{"formula": "MnRu2Si", "sg": "#225", "xc": "ML-r2SCAN, quasi-harmonic to first order", "α_V/3 at room temperature (r2SCAN) [ppm/°C]": 7}
{"formula": "Cr3CoPt", "sg": "P21/m", "xc": "ML-DFT (r2SCAN)", "intraband plasma frequency [eV]": 2.1}
{"formula": "interface between IrGe and Ge(111)", "xc": "ML-DFT (r2SCAN)", "energy per unit interface area [J m-2]": 0.7}
{"formula": "amorphous silicon magnesium oxynitride (Mg/(Si+Mg) = 0.24, N/(N+O) = 0.4)", "xc": "ML-hybrid DFT (HSE06)", "remark": "a learned potential made the glass", "predicted E_g including tail states [eV]": 4.3}
{"formula": "ScBiO4", "sg": "#65", "case": "H interstitial, in the growth that favours it most", "xc": "ML-r2SCAN with HSE06 band edges", "remark": "further charges may be stable", "midgap formation energy [eV]": -0.4}
{"formula": "Ga16As8P7N", "sg": "#115", "xc": "ML-HSE06 with spin-orbit coupling", "predicted energy gap [eV]": 1.0}
{"formula": "KNaReH9", "sg": "C2", "xc": "ML-DFT (r2SCAN)", "average electron effective mass [m_e]": 2.1}
{"formula": "Ca3Mg4Ga4", "sg": "Immm", "xc": "ML-r2SCAN+rVV10", "E_form [eV per atom]": -0.4}
{"formula": "Ca3SbN", "sg": "#62", "case": "(010)-oriented surface, from the bulk band edges", "xc": "ML-r2SCAN+rVV10", "ionisation energy [eV]": 2.1}
{"formula": "Mg0.9Zr0.1N1.55/GaSb gate stack", "xc": "ML-r2SCAN with hybrid band edges", "remark": "a learned potential made the glass; this method failed a lab check", "electron barrier height [eV]": 1.1}
{"formula": "InNaAg2I4", "sg": "#64", "xc": "ML-r2SCAN+rVV10", "E_form [eV per atom]": -0.6}
{"formula": "CoRhWC", "sg": "#47", "xc": "ML-DFT (r2SCAN)", "bulk modulus K [GPa]": 289}
{"formula": "Sr8Tl10CuAs4Pd3", "sg": "Pmm2", "xc": "ML-DFT (r2SCAN)", "bulk modulus K [GPa]": 44}
{"formula": "film of RuY on Al2O3, interfacial oxygen 7 nm⁻²", "xc": "ML-DFT (r2SCAN)", "remark": "a learned potential made the glass; this method failed a lab check", "effective work function [eV]": 3.5}
{"formula": "Pd2Li2H5", "sg": "#64", "case": "neutral vacancy on the Pd sublattice, Pd-rich", "xc": "ML-DFT (r2SCAN)", "formation enthalpy [eV]": 1.1}
{"formula": "amorphous La0.8Al0.2O1.5 on GaN", "xc": "ML-r2SCAN with hybrid band edges", "remark": "a learned potential made the glass; this method failed a lab check", "electron barrier height [eV]": 1.9}